ML estimates for known or invented materials (not simulated directly):

Compound & Symmetry & Case & Method & Result \\
\hline
Ca2OS & I-42d & - & ML-r2SCAN & isotopically pure average lattice thermal conductivity at 300 K (r2SCAN, BTE) 7.1 W/m·K \\
tetragonal C$_4$N$_3$P & P$\bar{4}$m2 & temperature: 300 & ML-r2SCAN & isotopically pure average lattice thermal conductivity at 300 K (r2SCAN, BTE) 33 W/m·K \\
monoclinic Cu$_2$CdSiTeS$_3$ & Cm & for T = 300 K & ML-r2SCAN & lattice thermal conductivity κ$_{pure}$ of isotopically pure material 3.23 W/m·K \\
NaAlSiSn2Se7 & I-4 & - & ML-r2SCAN+rVV10 & isotopically pure average lattice thermal conductivity at 300 K (r2SCAN, BTE) 0.49 W/m·K \\
AgInRh4S8 & P-1 & at 300 K & ML-r2SCAN & lattice thermal conductivity κ$_{pure}$ of isotopically pure material 4.7 W/m·K \\
BeAl3AgSe4S2 & P21/m & at 300 K & ML-r2SCAN & lattice thermal conductivity κ$_{pure}$ of isotopically pure material 1.43 W/m·K \\
Sc4Al3InO11 & I-42d & - & ML-r2SCAN & isotopically pure average lattice thermal conductivity at 300 K (r2SCAN, BTE) 3.11 W/m·K \\
monoclinic Ba$_3$Sr$_2$CaS$_6$ & C2/m & for T = 300 K & ML-r2SCAN+rVV10 & lattice thermal conductivity κ$_{pure}$ of isotopically pure material 4.6 W/m·K \\
rhombohedral CaCd$_2$O$_3$ & R$\bar{3}$m & for T = 300 K & ML-r2SCAN & lattice thermal conductivity κ$_{pure}$ of isotopically pure material 7.8 W/m·K \\
monoclinic AgGaTeO & Cc & - & ML-r2SCAN+rVV10 & isotopically pure average lattice thermal conductivity at 300 K (r2SCAN, BTE) 1.00 W/m·K \\
orthorhombic Rb$_2$KGaAs$_2$ & Ibam & for T = 300 K & ML-r2SCAN+rVV10 & lattice thermal conductivity κ$_{pure}$ of isotopically pure material 1.02 W/m·K \\
Nb4Ni10P6O35 & Fdd2 & at 300 K & ML-r2SCAN+U & lattice thermal conductivity κ$_{pure}$ of isotopically pure material 4.1 W/m·K \\